Approximate values: calculated results with some random noise added.

When O on As's site next to a vacancy of As in zinc-blende AlAs (F-43m) (remark: the host may rearrange around O_As–v_As(0); O_As–v_As can rearrange into a lower defect) is treated with approximate hybrid DFT (HSE06), the pairing energy for Fermi energy at mid-gap (> 0 is attractive) is 0.82 eV.
The short answer is that the approximate hybrid DFT (HSE06) pairing energy for C_O^{+2} + Sr_Zr^{-2} ⇌ (C_O-Sr_Zr)^{0} (> 0 is attractive) for the (Sr_Zr + C_O) complex in monoclinic ZrO2 is about 0.88 eV.
Approximate hybrid DFT (HSE06) pairing energy for Fermi level at the host's own trapped hole's level (> 0 is attractive) for C on O's site next to Nb on Hf's site in monoclinic HfO2 (P21/c) (remark: C_O–Nb_Hf(+7) may not be converged; the host may rearrange around C_O(+6); C_O(+6) may not be converged): about -1.38 eV.
In the case of the (H_i + Cd_Ga) complex in wurtzite GaN, the pairing energy for Fermi energy at the valence band edge (> 0 is attractive) from approximate hybrid DFT (HSE06) is 1.14 eV.
Q: What is the approximate hybrid DFT (HSE06) pairing energy for V_S^{-1} + V_S^{0} ⇌ (V_S-V_S)^{-1} (> 0 is attractive) for the (V_S + V_S) complex in tungstenite (WS2) (P63/mmc, #194)? A: 0.1 eV.
Density functional theory with approximate hybrid DFT (HSE06) puts the pairing energy for Fermi energy at mid-gap (> 0 is attractive) for the (O_i + B_Si) complex in zinc blende SiGe (long-range-ordered alloy) (remark: B_Si(-1) can rearrange into a lower defect) at 0.39 eV.
The approximate hybrid DFT (HSE06) number for the pairing energy for S_N^{0} + S_N^{0} ⇌ (S_N-S_N)^{0} (> 0 is attractive) of the (S_N + S_N) complex in wurtzite AlN is 0.45 eV.
Approximate hybrid DFT (HSE06) | the (B_Si + Al_Si) complex in 3C-SiC | pairing energy for Fermi energy at mid-gap (> 0 is attractive) | about -0.23 eV
